Throughout this document, values are a machine-learned model's estimates of what the named functional would produce, not calculations or measurements. Some random noise has been added.

At the ML-predicted HSE06 level, the pairing energy (isolated neutral defects minus neutral pair, positive if bound) for interstitial H and Mn occupying one Hf site in adjacent positions in the HfO2 (Pca21) lattice is 5.39 eV.
For the N_i defect immediately neighbouring Co at a site normally held by In in InP, we find the ML-predicted HSE06 pair dissociation energy (energy needed to split the neutral pair into isolated neutral defects) to be 1.5 eV.
Evaluating the binding energy (cost of moving the two defects far apart, all species neutral) for a vacant S site paired with Na substituting for W at nearest-neighbour distance in bulk 2H-WS2 with ML-predicted HSE06 gives 2.50 eV.
The association energy (energy released on pairing, with all species neutral) that ML-predicted HSE06 assigns to the 1NN complex of the Re-on-Hf substitution with the As-on-Hf substitution in monoclinic HfO2 is about 5.1 eV.
